Calculated results with some random noise added

{"formula": "m-HfO2", "case": "substitutional Ba on the Hf sublattice next to a Sn atom occupying a Hf site", "xc": "approximate HSE06", "transition level below conduction band (-1/-2) [eV]": 3.84}
{"formula": "zinc-blende BAs", "case": "V_B-H_i pair", "xc": "approximate HSE06", "ε(0/-1) referenced to the valence band edge [eV]": 0.93}
{"formula": "TiN", "sg": "Fm-3m", "case": "Re_Ti + V_Ti complex, rock-salt", "xc": "approximate r2SCAN", "long-range migration barrier (in all three dimensions) [eV]": 3.64}
{"formula": "diamond cubic Si", "case": "B occupying one Si site directly beside the Bi-on-Si substitution", "xc": "approximate HSE06", "neutral complex dissociation energy [eV]": 1.94}
{"formula": "Si3N4", "case": "Be(i)^+2, β-phase", "xc": "approximate HSE06", "migration barrier (along [0 0 1]) [eV]": 0.45}
{"formula": "beta-Ga2O3", "sg": "C2/m", "case": "S_O substitution beside Fe replacing a Ga atom", "xc": "approximate HSE06", "energy of the +2/0 transition above the valence band top [eV]": 1.82}
{"formula": "CaF2", "sg": "Fm-3m", "case": "interstitial H atom with La on the Ca sublattice as its nearest neighbour", "xc": "approximate HSE06", "remark": "the host may rearrange around La_Ca–H_i(-1); the host may rearrange around La_Ca–H_i(-2)", "thermodynamic charge transition level (-1/-2) from the valence band [eV]": 9.18}
{"formula": "AlN", "sg": "P63mc", "case": "interstitial Fe [+2], wurtzite", "xc": "approximate r2SCAN", "remark": "At the highest saddle the closed shell isn't the lowest electronic state; If the spin changes on the way, to 4 unpaired electrons, the barrier in r2SCAN could be as low as 1.30 eV; In HSE06 the form with 4 unpaired electrons is 0.10 eV lower, and its own barrier is 1.11 eV; If the spin changes on the way, to 2 unpaired electrons, the barrier in r2SCAN in the smaller cell could be as low as 1.97 eV", "migration barrier (within the (0 0 1) plane) [eV]": 3.39}
{"formula": "wurtzite GaN", "sg": "P63mc", "case": "nearest-neighbor pair of Mg on the Ga site and Be substituting for Ga", "xc": "approximate HSE06", "remark": "the host may rearrange around Be_Ga–Mg_Ga(+1)", "+1/-1 level, VBM-referenced [eV]": -0.25}
{"formula": "zinc-blende SiGe", "sg": "F-43m", "case": "O interstitial with a vacant Ge site as its nearest neighbour, an ordered alloy", "xc": "approximate HSE06", "remark": "the host may rearrange around v_Ge–O_i(-1); v_Ge–O_i can rearrange into a lower defect; v_Ge(-1) can rearrange into a lower defect", "binding energy of the complex formed via v_Ge(-1) + O_i(0) → v_Ge–O_i(-1) [eV]": 2.25}
{"formula": "2H-WS2", "case": "S vacancy paired with an extra, interstitial H atom", "xc": "approximate HSE06", "binding energy in the neutral charge state [eV]": 2.46}
{"formula": "Hf0.5Zr0.5O2 in hafnia's polar orthorhombic form, with Hf and Zr in alternate (001) planes", "case": "Si at a site normally held by Hf immediately neighbouring a vacant Zr site", "xc": "approximate HSE06", "remark": "Si_Hf–v_Zr(0) can rearrange into a lower defect; the host may rearrange around Si_Hf–v_Zr(0); Si_Hf–v_Zr can rearrange into a lower defect; v_Zr(0) can rearrange into a lower defect; the host may rearrange around v_Zr(0); v_Zr can rearrange into a lower defect", "complex binding energy for total charge 0 [eV]": 0.7}
{"formula": "litharge-type SnO", "case": "K substituting for Sn and Na on the Sn sublattice side by side", "xc": "approximate HSE06", "binding energy (positive if they attract) (between neutral defects) [eV]": 0.33}
{"formula": "MgO", "case": "interstitial Co atoms carrying total charge +1, rock-salt, unpaired electrons: 2", "xc": "approximate r2SCAN", "migration energy (in all three dimensions) [eV]": 0.04}
{"formula": "α-Al2O3", "sg": "R-3c", "case": "Zr_Al-H_i pair", "xc": "approximate HSE06", "energy released by the reaction Zr_Al(+1) + H_i(+1) → Zr_Al–H_i(+2) [eV]": -0.36}
{"formula": "4H-SiC", "case": "vacancy on the C sublattice next to a vacancy on the C sublattice", "xc": "approximate HSE06", "distance of the +3/+2 level below the conduction band [eV]": 2.7}
{"formula": "Y2O3", "sg": "Ia-3", "case": "Ga(i) with charge +1, bixbyite", "xc": "approximate r2SCAN", "migration barrier (in all three dimensions) [eV]": 0.82}
{"formula": "InP", "sg": "F-43m", "case": "+3 state of Sb(i), zinc-blende", "xc": "approximate r2SCAN", "hopping barrier for long-range diffusion (in all three dimensions) [eV]": 1.41}
{"formula": "anatase TiO2", "case": "+1 state of Au interstitial", "xc": "approximate r2SCAN", "rate-limiting migration barrier (in all three dimensions) [eV]": 0.71}
{"formula": "GaP", "sg": "F-43m", "case": "interstitial F atoms in the -1 charge state, zinc-blende", "xc": "approximate r2SCAN", "long-range migration barrier (in all three dimensions) [eV]": 0.89}
{"formula": "rutile SnO2", "case": "V_O defect in the first coordination shell of a vacancy left by a missing O atom", "xc": "approximate HSE06", "binding energy (positive if they attract) (between neutral defects) [eV]": 0.8}
{"formula": "quartz (SiO2)", "sg": "P3221", "case": "C substituting for Si next to S replacing an O atom", "xc": "approximate HSE06", "remark": "C_Si–S_O can rearrange into a lower defect", "CBM-referenced depth of ε(+1/0) [eV]": 5.57}
{"formula": "bulk hexagonal BN", "case": "Be_B-V_B complex", "xc": "approximate HSE06", "remark": "Be_B–v_B(-4) may not be converged; Be_B–v_B can rearrange into a lower defect; v_B(-3) may not be converged; v_B can rearrange into a lower defect", "binding energy of the -4 complex [eV]": -1.7}
{"formula": "ZB GaAs", "case": "nearest-neighbor pair of carbon on the arsenic site and arsenic on the gallium site", "xc": "approximate HSE06", "binding energy of the -1 complex [eV]": 0.32}
{"formula": "bixbyite In2O3", "case": "Sn_In substitution paired with an O atom at an interstitial site", "xc": "approximate HSE06", "pair binding energy at total charge +1 [eV]": -0.17}
{"formula": "m-ZrO2", "case": "H_i interstitial next to an oxygen interstitial", "xc": "approximate HSE06", "complex binding energy with E_F at mid-gap [eV]": 0.96}
{"formula": "AlAs", "sg": "F-43m", "case": "0 state of S in interstitial configuration, zinc-blende", "xc": "approximate r2SCAN", "kinetic barrier to long-range diffusion (in all three dimensions) [eV]": 0.59}
{"formula": "crystalline InGaZnO4, with Ga and Zn ordered in rows", "case": "Al substituting for Ga next to substitutional N on the O sublattice", "xc": "approximate HSE06", "CBM-referenced depth of ε(0/-1) [eV]": 0.81}
{"formula": "zircon-type ZrSiO4", "case": "F on O's site next to a vacancy of Si", "xc": "approximate HSE06", "remark": "F_O–v_Si(+1) can rearrange into a lower defect; the host may rearrange around F_O–v_Si(+1); F_O–v_Si can rearrange into a lower defect", "(+1/0) level measured from the valence band maximum [eV]": 2.14}